Estimated by a model fitted to DFT

ML-r2SCAN+rVV10 gives the CsCl-type HoHg(111)/hexagonal AuSn(0001) interface an interfacial work of separation of 3 J/m^2.

ML-r2SCAN+rVV10 predicts that the orthorhombic Ge₂ON₂(100)/trigonal CaZn₂P₂(101̄1) interface has an interfacial work of separation of 1.6 J/m^2.

ML-r2SCAN+rVV10 gives the cubic ScAs(100)/hexagonal Be(0001) interface an interfacial work of separation of 1.3 J/m^2.

ML-r2SCAN+rVV10 gives the CsCl-type LiTl(111)/cubic CsAu(110) interface (remark: this method failed a lab check: work of separation) an interfacial work of separation of 0.7 J/m^2.

ML-r2SCAN+rVV10 gives the marcasite-type NiSb₂(110)/cubic YMg(110) interface an interfacial work of separation of 2.6 J/m^2.

ML-r2SCAN+rVV10 gives the cubic VH₂(111)/cubic ZnS(110) interface (remark: this method failed a lab check: work of separation) an interfacial work of separation of 0.7 J/m^2.

ML-r2SCAN+rVV10 predicts that the cubic ZrN(100)/tetragonal Na₂HgO₂(110) interface (remark: this method failed a lab check: work of separation) has an interfacial work of separation of 3 J/m^2.

ML-r2SCAN+rVV10 gives the cubic BaSnO₃(100)/cubic RbGeI₃(100) interface an interfacial work of separation of 0.8 J/m^2.

ML-r2SCAN+rVV10 predicts that the hexagonal ZrB₂(0001)/cubic YNiBi(110) interface (remark: this method failed a lab check: work of separation) has an interfacial work of separation of 3 J/m^2.

ML-r2SCAN+rVV10 predicts that the cubic Co₂MnGa(110)/rhombohedral KPrTe₂(101̄4) interface (remark: this method failed a lab check: work of separation) has an interfacial work of separation of 1.2 J/m^2.

ML-r2SCAN+rVV10 gives the tetragonal CuAu(101)/face-centered cubic Ag(100) interface an interfacial work of separation of 2.3 J/m^2.

ML-r2SCAN+rVV10 predicts that the orthorhombic SrNbO₃(010)/orthorhombic Y₃Ge₅(001) interface has an interfacial work of separation of 2.1 J/m^2.